A fitted model's guesses for real and hypothetical materials.

We ran ML-r2SCAN+rVV10 on amorphous GeAsS (atomic ratio Ge:As:S = 15:24:61) (remark: a learned potential made the glass) and found that its mass density (ρ) is 2.95 g/cm3.
When Sb2Te2S(11-1) (space group No. 12) is calculated with ML-r2SCAN+rVV10, the surface energy is 0.24 J/m^2.
When In0.3125Al0.6875As0.9375P0.0625/Hg0.1875Cd0.8125S on InP(001) is calculated with ML-HSE06+SOC (remark: this method failed a lab check), the conduction band discontinuity ΔEc (positive if higher in the second layer) is -1.00 eV.
When CdGeAsP(112) (space group No. 24) is calculated with ML-DFT (r2SCAN), the surface energy is 0.67 J/m^2.
We ran ML-DFT (PBEsol) on the calcium neodymium tantalum oxide Ca2NdTaO6 (space group No. 4) (remark: 4f levels left out) and found that its estimated Eg is 4.21 eV.
We ran ML-r2SCAN+rVV10 with HSE06 band edges on Se on P's site in SrCaP2 (space group P-62m) (remark: further charges may be stable) and found that its trap level Et − Ev (+/0) is 0.18 eV.
We ran ML-r2SCAN+rVV10 with HSE06 band edges on RuAs2 (001) deposited on Ga2AsP (100) [zincblende (110)], fit 4 and found that its valence band discontinuity ΔEv (positive if higher in the film) is -0.01 eV.
When Mg2LiB5O10 (space group No. 11) is calculated with ML-DFT (r2SCAN), the electron effective mass is 0.63 m_0.
We ran ML-r2SCAN+rVV10 with HSE06 band edges on In (101)/BP (110), fit 2 (remark: this method failed a lab check) and found that its n-type Schottky barrier is 1.37 eV.
We ran ML-DFT (r2SCAN) on amorphous Hf26.5Mg10.3O63.2 (remark: a learned potential made the glass) and found that its static relative permittivity εr is 17.5.
When ZrCeGeTeS(101) (space group No. 129) is calculated with ML-DFT (r2SCAN), the surface energy is 0.76 J/m^2.
We ran ML-DFT (r2SCAN) on Y2O5Te (space group No. 14) and found that its estimated Eg is 3.94 eV.
When Mg6SiMo4Pb3O23 (space group No. 15) is calculated with ML-hybrid DFT (HSE06) (remark: without LO-TO splitting), the highest-frequency Γ mode without LO–TO splitting is 1008 cm-1.
When Au (111)/rhombohedral perovskite-structured LaAlO3 (10−10) is calculated with ML-r2SCAN+rVV10 with HSE06 band edges, the n-type Schottky barrier is 2.56 eV.
We ran ML-r2SCAN+U+rVV10 and HSE06 on the lanthanum nickel manganese oxide La2NiMnO6 (space group No. 36) and found that its high-frequency relative permittivity is 5.59.
When WCaSrBaO6 (space group No. 2) is calculated with ML-DFT (r2SCAN), the K0 is 127 GPa.